These calculated values have been blurred a little, so none is exact.

The short answer is that the approximate r2SCAN+rVV10 with HSE06 band edges Ev(CdI2) - Ev(BiOCl) for a BiOCl/CdI2 heterobilayer (remark: this method failed a lab check: barrier for holes) is 1.83 eV.
If approximate r2SCAN+rVV10 with HSE06 band edges is used for a GeI2/MoTe2 heterobilayer (remark: this method failed a lab check: barrier for holes), the resulting Ev(MoTe2) - Ev(GeI2) is 1.22 eV.
Entry for a CdI2/BiI3 heterobilayer (remark: this method failed a lab check: barrier for holes): approximate r2SCAN+rVV10 with HSE06 band edges Ev(BiI3) - Ev(CdI2) = about -0.08 eV.
For reference, the approximate r2SCAN+rVV10 with HSE06 band edges Ev(SnS2) - Ev(GeSe) for a GeSe/SnS2 heterobilayer (remark: unreliable, as it has next to no gap; this method failed a lab check: barrier for holes) is -1.69 eV.
With exchange and correlation described by approximate r2SCAN+rVV10 with HSE06 band edges, the Ev(HfS2) - Ev(PtSTe) for PtSTe on HfS2 (remark: unreliable, as it has next to no gap; this method failed a lab check: barrier for holes) is about -2.38 eV.
Note that the approximate r2SCAN+rVV10 with HSE06 band edges Ev(GaGeTe) - Ev(In2Se3-tet) for an In2Se3-tet/GaGeTe heterobilayer (remark: this method failed a lab check: barrier for holes) is 0.2 eV.
Going by approximate r2SCAN+rVV10 with HSE06 band edges, the Ev(MoSeTe) - Ev(SnSe2) for a SnSe2/MoSeTe heterobilayer (remark: unreliable, as it has next to no gap; this method failed a lab check: barrier for holes) should be 0.90 eV.
Question: For a LaOBr/GeBi2Te4 heterobilayer (remark: this method failed a lab check: barrier for holes), what is the Ev(GeBi2Te4) - Ev(LaOBr) in approximate r2SCAN+rVV10 with HSE06 band edges? Answer: about 2.46 eV.
For the Ev(ZrS2) - Ev(PtSSe) of a PtSSe/ZrS2 heterobilayer (remark: this method failed a lab check: barrier for holes), approximate r2SCAN+rVV10 with HSE06 band edges yields about -0.80 eV.
Our approximate r2SCAN+rVV10 with HSE06 band edges estimate of the Ev(Bi2Te2S) - Ev(Ca(OH)2) for Ca(OH)2 on Bi2Te2S (remark: this method failed a lab check: barrier for holes) is 1.01 eV.
